Properties predicted by machine learning for possibly hypothetical materials (not calculations)

We ran ML-r2SCANh on Bi₈Si₅Se₂₀(CSe₄) in I4̄ and found that its estimated direct band gap is 2.00 eV.
When ZrMo2S5I in Pmmn is calculated with ML-r2SCAN, the estimated direct band gap is 0.61 eV.
When Cs₂NaYAs₂ in Ibam is calculated with ML-r2SCAN+rVV10, the estimated direct band gap is 1.77 eV.
We ran ML-r2SCAN on EuGa3O6 in Pna21 and found that its estimated direct band gap is 0.55 eV.
When YNHBr in Pmn2₁ is calculated with ML-HSE06+D3, the estimated direct band gap is 4.46 eV.
We ran ML-HSE06 on LaYBr₂Cl₄ in C2 and found that its estimated direct band gap is 5.57 eV.
When Bi₂TeS₂ in R3̄ is calculated with ML-r2SCAN+D4, the estimated direct band gap is 1.31 eV.
We ran ML-HSE06 on Ag₃Bi₂Cl₆Br₃ in P3̄m1 and found that its estimated direct band gap is 3.30 eV.
We ran ML-HSE06 on HgFeUO6 in C2 and found that its estimated direct band gap is 2.29 eV.
When C₃H₆Cl₄N₃O₂P₃ in Cmc2₁ is calculated with ML-r2SCAN+rVV10, the estimated direct band gap is 4.95 eV.
When SmAlSnO₆ in P4₂nm is calculated with ML-r2SCAN+U (remark: 4f levels left out), the estimated direct band gap is 1.93 eV.
We ran ML-r2SCAN on Ag₃SCl in Cmcm and found that its estimated direct band gap is 0.93 eV.